Learned estimates of DFT results for real and hypothetical materials:

[ML-r2SCAN] CaNiSi2 in P63/mmc: product of resistivity and mean free path = 15 ×10⁻¹⁶ Ω m²
[ML-r2SCAN] ScNi2P2 in I4/mmm: product of resistivity and mean free path = 16 ×10⁻¹⁶ Ω m²
[ML-r2SCAN] Co2Ni5Rh5 in C2/m: product of resistivity and mean free path = 9 ×10⁻¹⁶ Ω m²
[ML-r2SCAN] LaPd2In in Fm-3m: product of resistivity and mean free path = 12 ×10⁻¹⁶ Ω m²
[ML-r2SCAN] La2Ni4InSn in P-3m1: product of resistivity and mean free path = 12 ×10⁻¹⁶ Ω m²
[ML-r2SCAN] Nb21V10Mo17W4 in P-31m: product of resistivity and mean free path = 9 ×10⁻¹⁶ Ω m²
[ML-r2SCAN] Ag2TaIn in I4/mmm: product of resistivity and mean free path = 16 ×10⁻¹⁶ Ω m²
[ML-r2SCAN] Nb3ZnB4 in Pmmm: product of resistivity and mean free path = 15 ×10⁻¹⁶ Ω m²
[ML-r2SCAN] ScAlTcSnPd4 in P-3m1: product of resistivity and mean free path = 16 ×10⁻¹⁶ Ω m²
[ML-r2SCAN] YTiSi4 in Amm2: product of resistivity and mean free path = 21 ×10⁻¹⁶ Ω m²
[ML-r2SCAN] Sc2CoNiAl4 in Amm2: product of resistivity and mean free path = 14 ×10⁻¹⁶ Ω m²
[ML-r2SCAN] TaFeGe3 in I4mm: product of resistivity and mean free path = 27 ×10⁻¹⁶ Ω m²
[ML-r2SCAN] Li7Tm2AgSn3Rh in I-4m2: product of resistivity and mean free path = 26 ×10⁻¹⁶ Ω m²
[ML-r2SCAN] Hf11Ga10 in I4/mmm: product of resistivity and mean free path = 38 ×10⁻¹⁶ Ω m²
[ML-r2SCAN] LaPt2Si3 in I4/mmm: product of resistivity and mean free path = 16 ×10⁻¹⁶ Ω m²
[ML-r2SCAN] Nb2Mn3Ni in P2/m: product of resistivity and mean free path = 24 ×10⁻¹⁶ Ω m²
[ML-r2SCAN] Ba3Zn8In3 in Cmce: product of resistivity and mean free path = 26 ×10⁻¹⁶ Ω m²
[ML-r2SCAN] CaY3(BO3)4 in R32: product of resistivity and mean free path = 79 ×10⁻¹⁶ Ω m²
[ML-r2SCAN] Sc6Ti4N2O9 in Pnn2: product of resistivity and mean free path = 64 ×10⁻¹⁶ Ω m²
[ML-r2SCAN] MgAgZn6 in Cmmm: product of resistivity and mean free path = 9 ×10⁻¹⁶ Ω m²
[ML-r2SCAN] NbVGaC in P63mc: product of resistivity and mean free path = 13 ×10⁻¹⁶ Ω m²
[ML-r2SCAN] Rh2AuAs4 in R-3m: product of resistivity and mean free path = 14 ×10⁻¹⁶ Ω m²
[ML-r2SCAN] CoMnP in Pnma: product of resistivity and mean free path = 35 ×10⁻¹⁶ Ω m²
[ML-r2SCAN] Nb2AlMg6 in P6/mmm: product of resistivity and mean free path = 18 ×10⁻¹⁶ Ω m²